# Estimates from a network trained on simulations

[ML-r²SCAN] interface between ScCu and diamond(111): energy per unit interface area = 2.0 J m⁻²
[ML-r²SCAN] rhombohedral ScAl7O12 (R3c), Al_O–O_Al double antisite, charge: 0: formation energy of a pair of neighbouring anti-site defects = 12.2 eV
[ML-r2SCAN on a learned potential's paths] tetragonal Cu2InGaS4 (I-4), Cu interstitial migration, ion charge: 1, path: the easiest: migration energy = 0.1 eV
[ML-HSE06 + spin-orbit coupling] Ge0.5625Si0.4375/Ge0.40625Si0.59375 heterojunction on a (001) GaAs substrate (remark: this method failed a lab check): VBO (Si0.4375Ge0.5625 relative to Si0.59375Ge0.40625) = 0.1 eV
[ML-r2SCAN+rVV10 with HSE06 band edges] tin(101) contact to 1L-α-In2Se3 (octahedral indium down) (remark: this method failed a lab check): φ_Bn = -0.5 eV
[ML-r²SCAN] orthorhombic YGaN2 (Pmma): effective mass of a hole (m*_h) = 0.8 m_0
[ML-r2SCAN with HSE06 band edges] CuSCN (R3m), H on S's site (remark: further charges may be stable): (1−/0) thermodynamic transition level above the valence band edge = 1.1 eV
[ML-r²SCAN] amorphous Ti59Al41 oxide (remark: a learned potential made the glass): static relative permittivity = 20
[ML-r2SCAN+U] monoclinic Co2V2O7 (C2/m): conduction-band effective mass = 3 m_0
[ML-r2SCAN+rVV10 with HSE06 band edges] hexagonal WSe2 (P63/mmc), Tm_W center (remark: further charges may be stable; 4f levels left out): (1−/0) thermodynamic transition level above the valence band edge = 0.3 eV
[ML-r²SCAN] amorphous As88Ti12 oxide (remark: a learned potential made the glass): formation energy = -1.9 eV atom⁻¹
[ML-r2SCAN+rVV10] hexagonal RhSc6S4 (P63/mmc): bulk modulus B_0 = 99 GPa
[ML-r²SCAN] orthorhombic SrCu(PO4)Cl (P212121): effective mass of a hole (m*_h) = 7 m_0
[ML-r²SCAN] triclinic Tl2Mg12Mn12O13Se13 (1 1 1) (P1): E_surf = 0.6 J m⁻²
[ML-r²SCAN] orthorhombic Ca2Rh2Ag (Immm): bulk resistivity at room temperature = 12 μΩ cm
[ML-HSE] orthorhombic Sr3TaAs3O (1 0 0) (Pnma), from the bulk band edges: ionization potential (IP) = 4.0 eV
[ML-HSE06 + spin-orbit coupling] Zn0.375Cd0.625Se/In0.9375Al0.0625As on GaAs0.5625Sb0.4375(110) (remark: this method failed a lab check): VBO (Zn0.375Cd0.625Se relative to In0.9375Al0.0625As) = -1.0 eV
[ML-r²SCAN] tetragonal Be3B2 (2 2 1) (P4/mbm): E_surf = 1.6 J m⁻²
[ML-r2SCAN+rVV10] F-43m ZnTe(100) on Fm-3m TaC(100) (remark: this method failed a lab check): ideal work of separation (W_sep) = 0.9 J m⁻²
[ML-r²SCAN] cubic Zr3Cu3Ni (1 1 1) (Fd-3m): E_surf = 1.8 J m⁻²
[ML-r2SCAN+rVV10 with HSE06 band edges] bismuth tantalate (010) on top of Ca4Sb2O(001): VBO (BiTaO4 relative to Ca4Sb2O) = -3.5 eV
[ML-r²SCAN] orthorhombic Sr5Al6O14 (0 4 1) (Cmc21): E_surf = 1.3 J m⁻²
[ML-r2SCAN+rVV10] bilayer CoBr3 (remark: this method failed a lab check): work of adhesion (W_ad) = 0.22 J m⁻²
[ML-r2SCAN+rVV10] monoclinic AgC5O3BrH4S (0 0 1) (C2): E_surf = 0.2 J m⁻²
[ML-r²SCAN] orthorhombic La3Ag6In5 (Immm): bulk modulus B_0 = 71 GPa
[ML-r²SCAN] MnIn2Zr2S6 (C2/m): bulk modulus B_0 = 35 GPa
[ML-HSE06 + spin-orbit coupling] Al0.375Ga0.625As0.6875P0.3125/Si0.09375Ge0.84375Sn0.0625 heterojunction on a (001) GaP substrate (remark: this method failed a lab check): CBO (Si0.09375Ge0.84375Sn0.0625 relative to Al0.375Ga0.625As0.6875P0.3125) = -0.2 eV
[ML-r2SCAN with HSE06 band edges] interface between PdGa5 and c-BN(110) (remark: this method failed a lab check): φ_Bn = 2.3 eV
[ML-r²SCAN] tetragonal Li2Y5Zn9 (P4/nmm), neutral Va_Li center, in the lithium-rich limit: E_form = 0.8 eV
[ML-r2SCAN+rVV10] monoclinic Ag2Pt3Se4 (C2/m) (remark: without LO-TO splitting): ω_max(Γ) = 244 cm^-1
[ML-r²SCAN] Mg18Zn7Pd14 (I4/mmm): bulk modulus B_0 = 88 GPa
[ML-r²SCAN] Mg3AlAsTe3 (Pmn21), (110) surface: ionization potential (IP) = 5.7 eV